# Approximate values from a learned model for possibly hypothetical materials (not simulated directly)

compound, space group, functional, remark, highest-frequency Γ mode without LO–TO splitting [1/cm]
LuMoO4, "C2/c, #15", ML-r²SCANh, without LO-TO splitting, 822
NbSeCl3, "P2/c, #13", ML-r²SCAN+rVV10, without LO-TO splitting, 389
LiNbO3 (LN), "Pnma, #62", ML-DFT (r2SCAN), without LO-TO splitting, 888
CaAlSiH, "P3m1, #156", ML-DFT (r2SCAN), without LO-TO splitting, 1268
C4H5N5O2, "P2_1/c, #14", ML-r²SCAN+rVV10, without LO-TO splitting, 3441
Mg2Cr3VO8, "R-3m, #166", ML-r²SCAN+U, without LO-TO splitting, 685
Ni2FeAsO6, "R3, #146", ML-r²SCAN+U, without LO-TO splitting, 705
CsBC2F8, P21/m, ML-DFT (r2SCAN), without LO-TO splitting, 1492